# Neural-network predictions for known or invented materials

Within ML-r²SCAN, a (112)-oriented Hf2CdSb3 surface (space group P-4m2) is found to have a surface energy of 0.87 J/m².
a (110)-oriented TiNiGe surface (space group F-43m) was studied in ML-r²SCAN, where its surface energy equals 2.36 J/m².
a (10-1)-oriented MgSnAsP surface (space group Cc) was studied in ML-r²SCAN+rVV10, where its surface energy equals 0.87 J/m².
a (10-2)-oriented Zn2SnTiN4 surface (space group P2_1) was studied in ML-r²SCAN, where its surface energy equals 1.58 J/m².
a (013)-oriented CuInOS surface (space group I2_12_12_1) was studied in ML-r²SCAN+rVV10, where its surface energy equals 0.70 J/m².
Within ML-r²SCAN, the (111) surface of CdAl3PbTe5 (space group P1) is found to have a surface energy of 0.32 J/m².
Within ML-r²SCAN, the (102) surface of BeGa2SiWN6 (space group I-42m) is found to have a surface energy of 2.02 J/m².
Within ML-r²SCAN, a (010)-oriented Mg8TiSn7N16 surface (space group P1) is found to have a surface energy of 1.67 J/m².